Output of a DFT surrogate for known or invented materials (not simulated directly):

Formula, Space group, System, Theory, Remark, Result
Rb4CdSb2, R-3m, -, ML-r2SCAN+rVV10, -, shear modulus 5.1 GPa
AgAu2O4, No. 12, (1 0 0) slab, ML-r²SCAN, -, surface energy 0.39 J/m²
CuNbS3, No. 62, "Nd substitutional on Nb, in the growth limit that most favours this defect", ML-r2SCAN with HSE06 band edges, further charges may be stable, formation energy with Fermi level in mid gap 2.66 eV
HfLa6Mn2, No. 12, -, ML-r²SCAN, -, formation energy 0.10 eV per atom
DyTaB4, P6/mmm, (11-22) surface, ML-r²SCAN, -, surface energy 2.63 J/m²
CoLaMnSe3, No. 11, -, ML-r2SCAN+rVV10, without LO-TO splitting, highest zone-center phonon 252 cm⁻¹
Al8In7O32SbZn8, No. 12, -, ML-r²SCAN, -, bulk modulus 171 GPa
HgZnS2, P-4m2, S on Zn's site, ML-r2SCAN with HSE06 band edges, further charges may be stable, transition level above valence band (0/-1) 1.39 eV
Au5BaIn3, No. 63, "neutral vacant In site, In-rich conditions", ML-r²SCAN, -, formation energy 1.05 eV
CuPdSn2, No. 164, -, ML-r²SCAN, -, phonon-limited resistivity at 300 K 7.6 μΩ cm
W0.38La0.27Ta0.21Ga0.14O2.28 glass, -, -, ML-r2SCAN+rVV10, a learned potential made the glass, formation energy -2.77 eV/atom
AmBa2O6Sb, No. 148, -, ML-r²SCAN, -, electronic permittivity by r2SCAN 4.75
P6_3/mmc MoTe2 (0001) covered by Pm-3m TiRe (111), -, -, ML-r2SCAN+rVV10, this method failed a lab check, work of separation 1.71 J/m²
monolayer MoTe2 on Ti2CCl2, -, -, ML-r2SCAN+rVV10 with HSE06 band edges, this method failed a lab check, electron barrier 0.96 eV
Co2GeS4, No. 121, (1 1 4) slab, ML-r2SCAN+rVV10, -, surface energy 0.79 J/m²
MgO24Pb7Zr8, No. 1, -, ML-B3LYP, -, estimated band gap 4.25 eV